Predictions of a model fitted to DFT for possibly hypothetical materials

Ni2ScBr4Cl3 (Ibam, no. 72) / ML-r²SCAN+U+rVV10 / valence-band hole effective mass: 2.10 m0
Au(100)–monolayer antimonene interface / ML-r²SCAN+rVV10 / unrelaxed W_sep: 1.07 J/m²
strontium lead antimonide (SrPb2Sb2) (R-3m, no. 166), (0001) facet / ML-r2SCAN / work function φ: 3.44 eV
Cr(100)/LaN(100) / ML-r²SCAN+rVV10 with HSE06 band edges (remark: this method failed a lab check) / Ec − EF at the interface: -0.50 eV
Ba4Al6O13 (P-42m) / ML-r²SCANh / ε∞: 2.78
RbDyO2(10-14) deposited on Ta2O5(100) / ML-r²SCAN+rVV10 (remark: this method failed a lab check) / work of separation: 1.27 J/m²
WSe2(0001)/Sr4P2O(001) / ML-r²SCAN+rVV10 with HSE06 band edges / ΔEv (WSe2 relative to Sr4P2O): -0.54 eV
non-crystalline (HfO2)0.86(SiO2)0.09(ZrO2)0.05 / ML-r2SCAN (remark: a learned potential made the glass) / DC dielectric constant: 17.7
palladium containing dissolved indium at 900 kelvin / ML-r2SCAN / intergranular segregation free energy: -0.09 eV
YSF (Pnma), at 300 K / ML-r2SCAN / lattice thermal conductivity κl in the absence of isotopic disorder: 4.7 W m⁻¹ K⁻¹
AgLuNaFrF8 (P21, no. 4) / ML-r2SCAN / ΔEf: -2.86 eV atom⁻¹
non-crystalline Ag24Sn18Se37S21 / ML-r²SCAN+rVV10 (remark: a learned potential made the glass) / material density: 5.71 g/cc
lanthanum nickel titanium nitride (La4NiTi2N7) (Immm, no. 71), (112) facet / ML-r2SCAN / E_surf: 1.23 J/m²
HfSb2 (hafnium diantimonide) (P-1, no. 2), (001) facet / ML-r2SCAN / work function φ: 4.72 eV
InGaAs2(001)–TiCo2 interface / ML-r2SCAN / interfacial energy σ: 0.83 J/m²
In14CrSc21Ge3C7 (C2/m, no. 12) / ML-r2SCAN / predicted band gap: 0.00 eV
RbV2O13I3 (Ima2, no. 46), (010) facet, from the bulk band edges / ML-HSE06 / valence band maximum below the vacuum level: 7.89 eV
C6H5Ag2ClO5S (P21/c, no. 14) / ML-r²SCAN+rVV10 / valence-band hole effective mass: 3.6 m0
non-crystalline 52GeO2·48SiO2 / ML-r²SCAN+rVV10 (remark: a learned potential made the glass) / Young's modulus E: 54 GPa
In3AlNd4Sr4Ge4O24 (P4/n, no. 85), Sr interstitial / ML-DD-RSH-CAM (remark: further charges may be stable; 4f levels left out) / E(0/+1) - E_VBM: 5.46 eV
magnesium iridium arsenide (Mg4Ir7As6) (Im-3m, no. 229) / ML-r2SCAN / room-temperature resistivity: 95 μΩ cm
ordered Cd0.25Mg0.75O (P3m1, no. 156), neutral O vacancy, O-rich / ML-r2SCAN / defect formation energy: 3.45 eV
calcium cadmium beryllium telluride (CaCd2BeTe4) (I-4, no. 82), Te on the Be site / ML-r²SCAN+rVV10 with HSE06 band edges (remark: further charges may be stable) / acceptor ionization energy (−1/0): 1.49 eV
BaZnO2 (Pna21), interstitial H / an ML model of the study of a defect (r²SCAN, against HSE06's band edges) (remark: further charges may be stable) / defect formation energy at mid-gap under the most favorable growth conditions: 0.53 eV